| crystal | symmetry | functional | remark | result |
|---|---|---|---|---|
| Y8SnTe6AsSe4 | R-3m, #166 | ML-r2SCAN+rVV10 | - | predicted band gap 0.0 eV |
| a-Al0.68B0.16Si0.08Y0.08 | - | ML-r²SCAN | a learned potential made the glass; the modulus is about 15% above a fully relaxed glass's | Young's modulus 99 GPa |